Estimates for ideal, clean interfaces

ML-r²SCAN+rVV10 run on CoAl(110) deposited on Y2BiO2(103) finished: work of separation W_sep = 1.7 J/m2
ML-r²SCAN+rVV10 run on Fm-3m VN(100) on Fm-3m RbI(110) (remark: this method failed a lab check: work of separation) finished: work of separation W_sep = 0.3 J/m2
ML-r²SCAN+rVV10 run on Fm-3m Rh(111) on I-42d AgInS2(101) (remark: this method failed a lab check: work of separation) finished: work of separation W_sep = 2.1 J/m2
ML-r²SCAN+rVV10 run on MnF2(110) deposited on CaO(100) finished: work of separation W_sep = 1 J/m2
ML-r²SCAN+rVV10 run on P41212 TeO2(110) on R-3m TlErS2(0001) finished: work of separation W_sep = 0.4 J/m2
ML-r²SCAN+rVV10 run on PtGe2(010) deposited on rhombohedral BaTiO3(11-20) (remark: this method failed a lab check: work of separation) finished: work of separation W_sep = 1.1 J/m2
ML-r²SCAN+rVV10 run on Pb(100) deposited on Pt2Ge(10-11) finished: work of separation W_sep = 2.1 J/m2
ML-r²SCAN+rVV10 run on R-3m Ca2AsI(10-14) on Fm-3m BaS(100) finished: work of separation W_sep = 0.9 J/m2